These calculated values have been blurred a little, so none is exact

| compound | system | method | remark | E(+4/+2) − E_VBM [eV] |
|---|---|---|---|---|
| monoclinic HfO2 | complex of S at an O site and Sr on the Hf site | approximate HSE06 | S_O–Sr_Hf(+4) may not be converged | 1.63 |